compound  symmetry  functional  estimated bandgap energy [eV]
Na₂Mg₇  P-3m1, No. 164  ML-r2SCAN+rVV10  0.00
Bi₆GaO₁₂  R-3, No. 148  ML-DFT (r2SCAN)  0.00
Ba₂SrGe₂  P3₁21, No. 152  ML-DFT (r2SCAN)  0.27
La₁₄Y₃Zr₄SnRh₂  C2/c, No. 15  ML-DFT (r2SCAN)  0.00